Output of a DFT surrogate for possibly hypothetical materials (not calculations):

We ran ML-r²SCAN on Pd2SiSe4 (space group I4/m) and found that its static k value is 11.7. When BaCa₂Al₆C₆ (space group Pc) is calculated with ML-r²SCAN, the rigidity modulus is 83 GPa. When a neutral oxygen vacancy defect in RhTaO₄ (space group Cmmm) (O-rich) is calculated with ML-r²SCAN, the energy of formation is 3.82 eV. When Sr7Bi (space group P63/m) is calculated with ML-r²SCAN, the plasma energy ħω_p is 1.50 eV. When ZnLuGaSe4 (space group I-4) is calculated with ML-r²SCAN and r²SCAN+rVV10, the optical permittivity ε_opt is 6.39. When a neutral nitrogen vacancy defect in Li₃Ca₂NbN₄ (space group C2/c) (N-rich) is calculated with ML-r²SCAN, the energy of formation is 4.00 eV. We ran ML-r²SCAN on an amorphous SiO₂/HfO₂ stack with an oxide layer whose cations are 75% praseodymium and 25% rubidium (remark: a learned potential made the glass; this method failed a lab check; the HfO2 is largely crystalline) and found that its ΔV_th is -0.989 V. When C32H26Mn2N4O10 (space group P-1) is calculated with ML-r²SCAN+rVV10 and HSE06, the static k value is 4.36. When SrGa2Se4 (space group Cccm) is calculated with ML-r²SCAN and r²SCAN+rVV10, the static k value is 9.5. When VMo₂B₂ (space group Cmmm) is calculated with ML-r²SCAN, the formation enthalpy is -0.56 eV per atom. We ran ML-r²SCAN on the (011) HfRhSi surface (space group Pnma) and found that its surface energy γ is 2.36 J m⁻². We ran ML-r²SCAN on CsTa3Br4Cl4 (space group Pccm) and found that its ε_∞ (r2SCAN) is 4.78. When LaRhSn (space group P6₃mc) is calculated with ML-r²SCAN, the plasma energy ħω_p is 3.01 eV. When AgMgGaS₃ (space group C222₁) is calculated with ML-DD-r²SCANH with spin-orbit coupling, the estimated E_g is 3.46 eV. When the (010) BaSrLiIO₆ surface (space group C2/m) is calculated with ML-r²SCAN, the E_vac − E_VBM is 5.96 eV. We ran ML-r²SCAN with HSE06 band edges on β-Ga₂O₃(001) with a Ti₄P₃ overlayer (remark: this method failed a lab check) and found that its Φ_Bn is -0.04 eV.